Surrogate-model predictions

compound & method & remark & work of separation W_sep [J m⁻²] \\
\hline
magnesium tungstate (1̄11) with a titanium aluminide (101) overlayer & ML-predicted r2SCAN+rVV10 & this method failed a lab check: a work of adhesion's change between two substrates & 1.6 \\
calcium tungstate (001) with a zirconium(0001) overlayer & ML-predicted r2SCAN+rVV10 & this method failed a lab check: a work of adhesion's change between two substrates & 2.2 \\
tetragonal zinc silicon arsenide (101)/tetragonal bismuth oxyselenide (101) interface & ML-predicted r2SCAN+rVV10 & - & 0.5 \\
I41/amd YSi2(101) on Pmc21 ScAlN2(100) [wurtzite (11-20)] & ML-predicted r2SCAN+rVV10 & this method failed a lab check: work of separation & 1.9 \\
cubic titanium nitride (100)/tetragonal tantalum arsenide (001) interface & ML-predicted r2SCAN+rVV10 & - & 2.9 \\
cubic lithium fluoride (100)/cubic MgSe₂(100) interface & ML-predicted r2SCAN+rVV10 & - & 0.3 \\
cubic strontium zirconate (110)/cubic yttrium dititanate (110) interface & ML-predicted r2SCAN+rVV10 & - & 1.6 \\
cubic lithium fluoride (100)/orthorhombic strontium stannate (010) interface & ML-predicted r2SCAN+rVV10 & - & 1.2 \\
hexagonal cadmium(101̄1)/tetragonal tungsten monoboride (001) interface & ML-predicted r2SCAN+rVV10 & - & 2.2 \\
lanthanum oxybromide (001) with a CuZn(110) overlayer & ML-predicted r2SCAN+rVV10 & this method failed a lab check: a work of adhesion's change between two substrates & 0.3 \\
monoclinic vanadium pentoxide (001)/cubic beryllium selenide (111)A interface & ML-predicted r2SCAN+rVV10 & - & 1.3 \\
cubic NbIr₃(100)/cubic tantalum(110) interface & ML-predicted r2SCAN+rVV10 & - & 6.7 \\
P-3m1 SrZn2As2(10-11) on P63mc GaN(10-10) & ML-predicted r2SCAN+rVV10 & - & 1.1 \\
rhombohedral LiPb(101̄1)/hexagonal CoSn(101̄0) interface & ML-predicted r2SCAN+rVV10 & - & 1.7 \\
Pm-3m VIr3(110) on Cmcm Pd3S(110) & ML-predicted r2SCAN+rVV10 & - & 4.3 \\
tetragonal indium(001)/cubic LaMg(100) interface & ML-predicted r2SCAN+rVV10 & - & 2 \\
cubic TmIn₃(111)/cubic PrPt₂(111) interface & ML-predicted r2SCAN+rVV10 & - & 2.6 \\
Im-3m Mo(100) on Fm-3m Rb2O(111) & ML-predicted r2SCAN+rVV10 & this method failed a lab check: work of separation & 0.5 \\
tetragonal molybdenum dioxide (101)/rhombohedral indium fluoride (0001) interface & ML-predicted r2SCAN+rVV10 & this method failed a lab check: work of separation & 1.5 \\
magnesium oxide (110) with a copper(111) overlayer & ML-predicted r2SCAN+rVV10 & this method failed a lab check: a work of adhesion's change between two substrates & 1.6 \\
hexagonal palladium silicide (101̄0)/monoclinic Nb₂Se₃(101̄) interface & ML-predicted r2SCAN+rVV10 & - & 1.1 \\
cubic ZrIr₃(100)/cubic cobalt(100) interface & ML-predicted r2SCAN+rVV10 & - & 4.9 \\
tetragonal Mn₂Au(001)/cubic rubidium fluoride (100) interface & ML-predicted r2SCAN+rVV10 & this method failed a lab check: work of separation & 0.4 \\
tetragonal ditantalum silicide (112)/cubic LaCd(111) interface & ML-predicted r2SCAN+rVV10 & - & 2.7 \\
cubic BaNbO₃(110)/cubic iron(100) interface & ML-predicted r2SCAN+rVV10 & - & 2 \\
Pbcn Mo2C(010) on P6222 TaGe2(10-10) & ML-predicted r2SCAN+rVV10 & - & 4 \\
Fm-3m PtIn2(111) on Fm-3m Ni(100) & ML-predicted r2SCAN+rVV10 & - & 2.6 \\
I41/amd YSi2(101) on Fm-3m NdSe(100) & ML-predicted r2SCAN+rVV10 & - & 1.4 \\
tetragonal yttrium disilicide (103)/tantalum nitride (112̄0) [P6̄2m] interface & ML-predicted r2SCAN+rVV10 & - & 1.9 \\
cubic LaMg(110)/orthorhombic potassium peroxide (110) interface & ML-predicted r2SCAN+rVV10 & this method failed a lab check: work of separation & 0.8 \\
cubic aluminum(110)/cubic calcium oxide (100) interface & ML-predicted r2SCAN+rVV10 & this method failed a lab check: work of separation & 0.9 \\
orthorhombic Pt₂Ge₃(100)/tetragonal praseodymium oxyiodide (001) interface & ML-predicted r2SCAN+rVV10 & this method failed a lab check: work of separation & 0.4 \\